All values below are estimates from a machine-learned model of what the named method would give, not calculations or measurements. Some random noise has been added.

The interfacial work of separation obtained with ML-estimated r2SCAN for a layer of TiN(001) on a substrate of CrB-type VB(101) with N at a dose of 1.0e15 cm^-2 sandwiched between them (remark: not checked against measurements) is about 1.1 J/m².
Method: ML-estimated HSE06; property: pair dissociation energy (energy needed to split the neutral pair into isolated neutral defects); structure: one Pt atom in place of a host Si atom directly beside Pd at an interstitial site in SiGe, ordered as zinc blende (the real alloy is random); value: about 1.4 eV.
The short answer is that the ML-estimated HSE06 binding energy for Nb at an interstitial site next to the Co_i defect in zinc-blende InP (remark: all defects neutral) is about 1.4 eV.
Based on ML-estimated r2SCAN, the best-site segregation energy for P occupying one Si site at the junction of Lu and Si(111) (remark: an idealized interface) is estimated at -1.0 eV.
We consider the nearest-neighbour pair of Pd substituting for Ge and the Na_Si substitutional defect in SiGe, ordered as zinc blende (the real alloy is random), for which the ML-estimated HSE06 binding energy (neutral pair relative to its separate neutral parts, positive if bound) is 2.1 eV.
With ML-estimated HSE06, the binding energy (separated minus paired, all defects neutral) for a pair of adjacent defects in zinc-blende ZnSe comprising the Br_Se substitutional defect and Hf at an interstitial site is 0.0 eV.
If ML-estimated HSE06 is used for a single Fe interstitial adjacent to substitutional Zn on the Si site in SiGe, ordered as zinc blende (the real alloy is random), the resulting association energy (energy released on pairing, with all species neutral) is about 1.73 eV.
According to ML-estimated HSE06, the pair binding strength (energy by which the neutral pair lies below its separate neutral constituents) for the B_Ge substitutional defect and a single Be atom replacing Ge on neighbouring sites in SiGe, ordered as zinc blende (the real alloy is random) equals 0.1 eV.
At the ML-estimated HSE06 level, the binding energy (neutral pair relative to its separate neutral parts, positive if bound) for the Ca-on-Ti substitution and Se on the O sublattice in adjacent positions in the rutile TiO2 lattice is about 0.69 eV.
If ML-estimated HSE06 is used for Ni at a site normally held by Ge adjacent to the Bi_Ge substitutional defect in SiGe (remark: all defects neutral), the resulting pairwise binding energy is 1.00 eV.
Property: interface segregation energy (referenced to the dopant inside the semiconductor, negative if the best interface site attracts it); system: a single Au interstitial at the boundary between Si(110) and a film of NiSi2 (remark: an idealized interface); ML-estimated r2SCAN value: -1.3 eV.
This section concerns In at a site normally held by Si at the junction of Ti2AlN (MAX phase) and Si(110) (remark: an idealized interface), whose dopant segregation energy (best interface site relative to the semiconductor interior, negative if the interface is preferred) in ML-estimated r2SCAN is -1.2 eV.
The ML-estimated HSE06 number for the capture energy (drop in energy on adding one neutral interstitial to the neutral cluster) of Mn at an interstitial site attached to the dopant-decorated vacancy In2V in Si is about 2.09 eV.
Within the ML-estimated HSE06 approximation, the pairwise binding energy for the nearest-neighbour configuration of La on the Ge sublattice and Te substituting for Ge in germanium (remark: all defects neutral) takes the value 2.02 eV.
Result for Zn occupying one Si site at an interface site in the Ta2B/Si(111) stack (remark: an idealized interface), ML-estimated r2SCAN level, solute segregation energy (energy with the dopant at its preferred interface site less that with it in the semiconductor): about -1.5 eV.
